These calculated values have been blurred a little, so none is exact

A complex of substitutional Mg on the Hf sublattice and Sr at a Hf site in Hf0.5Zr0.5O2 in hafnia's polar orthorhombic form, with Hf and Zr in alternate (001) planes was studied in approximate HSE06 (remark: the host may rearrange around Mg_Hf(0)), where its binding energy (positive if they attract) (between neutral defects) equals 1.31 eV.

Within approximate HSE06, Ga on Si's site next to a vacancy of Si in 4H-SiC (remark: Ga_Si–v_Si(-1) can rearrange into a lower defect; Ga_Si–v_Si can rearrange into a lower defect; v_Si can rearrange into a lower defect) is found to have a defect-pair binding energy for Ga_Si(-1) + v_Si(0) → Ga_Si–v_Si(-1) of -0.09 eV.

The N_O-F_i complex in α-quartz SiO2 was studied in approximate HSE06 (remark: N_O–F_i can rearrange into a lower defect; F_i can rearrange into a lower defect), where its energy gain upon N_O(+1) + F_i(0) → N_O–F_i(+1) equals 2.7 eV.

Within approximate HSE06, one Hf atom in place of a host In atom with N substituting for O as its nearest neighbour in bixbyite In2O3 is found to have a binding energy (positive if they attract) (between neutral defects) of 1.25 eV.

An aluminum atom occupying a gallium site paired with an extra, interstitial oxygen atom in β-Ga2O3 was studied in approximate HSE06, where its binding energy of the pair in charge state -2 equals 0.13 eV.

Within approximate HSE06, a complex of N at an O site and interstitial Cu in monoclinic HfO2 (remark: the host may rearrange around N_O–Cu_i(-2)) is found to have a charge-conserving binding energy for N_O(-1) + Cu_i(-1) → N_O–Cu_i(-2) of 0.29 eV.

Li in place of one Al atom next to S replacing a N atom in wurtzite AlN was studied in approximate HSE06, where its binding energy for E_F pinned at the valence band's top equals 1.02 eV.

A H atom at an interstitial site beside Y on the Zr site in zircon, ZrSiO4 was studied in approximate HSE06, where its Fermi-level-dependent binding energy at the valence band's top equals -0.05 eV.

Within approximate HSE06, the F_O-Y_Ge complex in alpha-quartz GeO2 (P3121) (remark: Y_Ge can rearrange into a lower defect) is found to have a binding energy of the pair in charge state -2 of 0.23 eV.

Within approximate HSE06, the C_As-Sn_In complex in CuAu-I ordered InGaAs2 (P-4m2) (an ordered alloy) is found to have a binding energy (positive if they attract) (C_As(-1) + Sn_In(+1) → C_As–Sn_In(0)) of 0.26 eV.

Within approximate HSE06, N at an O site paired with a missing O atom in α-Al2O3 (R-3c) is found to have a binding energy with pair and constituents neutral of 1.75 eV.

A complex of C on the Si site and interstitial Co in diamond cubic Si was studied in approximate HSE06, where its pair binding energy for a Fermi level at mid-gap equals -0.37 eV.